Neural-network predictions for materials that may not exist (not simulated directly):

- amorphous Sn-Hf-Zn-Ge-O (cation ratio Sn:Hf:Zn:Ge = 79:9:8:4): ML-r²SCAN (remark: a learned potential made the glass) static dielectric constant 14.9
- amorphous Fe57B20Ti23: ML-r²SCAN (remark: a learned potential made the glass; the modulus is about 15% above a fully relaxed glass's) Young's modulus 157 GPa
- orthorhombic FeAl3Si2(110) on a half-Heusler TaRuSb(110) substrate: ML-r2SCAN+rVV10 (remark: this method failed a lab check) work of separation 2.99 J/m²
- TaPd2 on InAs(001): ML-r2SCAN with HSE06 band edges (remark: this method failed a lab check) electron barrier -0.33 eV
- La2Rh2AuSi3 (space group Amm2): ML-r²SCAN plasma frequency 3.35 eV
- Hg2MgS3 (space group Imm2), (010)-oriented surface: ML-r²SCAN ionization energy 6.35 eV
- Hf(0001)/ML PtTe2 contact: ML-r2SCAN+rVV10 unrelaxed work of separation 2.05 J/m²
- Sr4Ca4Sb4PdAu3 (space group P-1): ML-r²SCAN hole mass 0.63 m_e
- cubic SrF2(110) on rhombohedral RbLaO2(10-14), fit 2: ML-r2SCAN+rVV10 with HSE06 band edges valence offset (film less substrate) -3.77 eV
- LaC2 on Si(001): ML-r2SCAN with HSE06 band edges (remark: this method failed a lab check) electron barrier 0.23 eV
- amorphous Si54Ca35Mg11 oxide: ML-r2SCAN+rVV10 (remark: a learned potential made the glass) Young's modulus 75 GPa
- LiInC (space group P-3m1): ML-r²SCAN energy of formation -0.09 eV/atom
- CoCu3Pt6Se20 (space group C2/m): ML-r2SCAN+rVV10 plasma frequency 1.84 eV
- Ba6Li4Y3Ta3O20 (space group Fm-3m): ML-r²SCAN estimated band gap 3.82 eV
- amorphous La-Ba-Hf-O (cation ratio La:Ba:Hf = 84:12:4): ML-r2SCAN+rVV10 (remark: a learned potential made the glass) Young's modulus 70 GPa
- ZrRuSi on GaAs(110): ML-r2SCAN with HSE06 band edges (remark: this method failed a lab check) electron barrier 0.49 eV